Estimated by a model fitted to DFT

formula  theory  remark  work of separation [J/m²]
Zr(0001)/NiSi(210) interface  ML-r2SCAN+rVV10  this method has passed no lab check, and failed one on pairs that react  3.8
P6/mmm FeSn(20-21) on R-3m SrCN2(01-12)  ML-r2SCAN+rVV10  this method failed a lab check: work of separation  0.5
TiAl(001)/YP(100) junction  ML-r2SCAN+rVV10  -  3.3
Nb$_5$Se$_4$(110)/IrO$_2$(101) junction  ML-r2SCAN+rVV10  -  2.3
HfN(100)/Ta$_3$B$_2$(100) junction  ML-r2SCAN+rVV10  -  4.1
Ti$_4$O$_5$(101)/NiSi$_2$(111) junction  ML-r2SCAN+rVV10  -  3.3
P63/mmc C(0001) on P-3m1 Mg3Sb2(0001)  ML-r2SCAN+rVV10  this method failed a lab check: work of separation  0.4
P4/mbm Ta3B2(100) on Pbcn Rh2S3(001)  ML-r2SCAN+rVV10  this method failed a lab check: work of separation  3.7